To the reader: each result here is what a machine-learned model estimates the named functional would give, not a calculation or measurement. Some random noise has been added.

The E$_b$ for neutral pair from neutral constituents (positive = bound) obtained with surrogate HSE06 for the silver-sodium pair (Ag$_\text{i}$–Na$_\text{i}$) in 3C-carborundum is 2.7 eV.
Surrogate r²SCAN interface segregation energy (lowest-energy interface site minus semiconductor bulk site) for S occupying one Si site at the interface between Pd2Ga and Si(110) (remark: an idealized interface): -1.7 eV.
If surrogate HSE06 is used for interstitial Al next to interstitial Nb in zinc-blende InP (F-43m), the resulting Eb for neutral pair from neutral constituents (positive if bound) is about 0.5 eV.
The entry for a single F interstitial located at the Si(111)/CaAl2 boundary (remark: an idealized interface) records the surrogate r²SCAN best-site segregation energy as -3.6 eV.
According to surrogate r²SCAN, the interfacial dopant segregation energy for N at a site normally held by Ge where ZrGe meets Ge(111) (remark: an idealized interface) equals -3.3 eV.
As for S on Si's site next to interstitial Cr in zinc-blende SiGe (F-43m, an ordered alloy), the complex binding energy (energy cost of separating the pair) for neutral defects with surrogate HSE06 comes out at 1.2 eV.
We report the surrogate r²SCAN segregation energy per atom (most stable interface position minus a position inside the semiconductor) for an interstitial F atom at an interface site in the In (body-centred tetragonal)/Ge(001) stack (remark: an idealized interface) as -1.5 eV.
Method: surrogate HSE06; property: binding energy Eb (neutral defects, positive = bound); structure: interstitial Mo next to interstitial vanadium in diamond-cubic Ge (Fd-3m); value: about 1.7 eV.
For TiN(001) in contact with ZnTiO3(10-14) across an interface containing Cr at 0.21 monolayer coverage (remark: this method failed a lab check: a work of adhesion's change between two substrates), the surrogate r²SCAN+rVV10 work of adhesion (energy per area to part the interface into relaxed surfaces, leaving the impurity where the energy is lower) is 1.9 J m-2.
The surrogate r²SCAN number for the interfacial dopant segregation energy of one Cu atom in an interstitial position at the interface that Si(001) forms with a-Hf2La2O7 (remark: an idealized interface; a learned potential made the glass) is 0.2 eV.
This section concerns the vacancy-centred AlP3V cluster in diamond-cubic Ge (Fd-3m), whose vacancy-dopant cluster binding energy (amount by which the neutral cluster lies below all its isolated neutral parts) in surrogate HSE06 is 4.65 eV.
Estimated work of separation (relaxed separated slabs minus the joined interface, per unit area, with the impurity on its preferred side) for the CoAl(110)/rutile-type TiO2(101) interface with 1.2e15 atoms/cm² of F (remark: not checked against measurements) (surrogate r²SCAN): 0.7 J m-2.
Note on Re on Si's site next to W on Si's site in zinc-blende SiGe (F-43m, an ordered alloy): Eb (isolated defects minus complex) for neutral defects with surrogate HSE06 is 0.9 eV.
Within surrogate r²SCAN, the interface segregation energy (lowest-energy interface site minus semiconductor bulk site) for the C interstitial where a-TiO2 meets Si(001) (remark: an idealized interface; a learned potential made the glass) comes to -2.7 eV.
